Surrogate-model predictions for known or invented materials (not first-principles results).

We ran ML-r²SCAN+rVV10 on Co2FeAl(110) with a HoAuSn(110) overlayer (remark: this method failed a lab check) and found that its work of separation is 3.10 J/m².